For the model, V3AsO gets an ML-estimated average atomic volume of 12.72 Å^3.

For the model, the copper gallium indium telluride CuGa0.26In0.74Te2 gets an ML-estimated average atomic volume of 28.7 Å^3.

For the model, the calcium iron oxide Ca7Fe10O22 gets an ML-estimated average atomic volume of 11.72 Å^3.

For the model, the Tb-Ga compound Tb2Ga gets an ML-estimated average atomic volume of 26.1 Å^3.

For the model, the strontium antimonide SrSb2 gets an ML-estimated average atomic volume of 31.4 Å^3.

For the model, CaP4H2C4S6 gets an ML-estimated average atomic volume of 17.44 Å^3.

For the model, the Eu-Sr compound Eu0.2Sr0.8 gets an ML-estimated average atomic volume of 52.7 Å^3.

For the model, FeVSO7 gets an ML-estimated average atomic volume of 12.74 Å^3.